ML estimates for real and hypothetical materials (not simulated directly)

We ran ML-HSE on the (010) surface of CsTmZnTe3 [Cmcm] (from the bulk band edges) (remark: 4f levels left out) and found that its conduction band minimum below the vacuum level is 0.86 eV.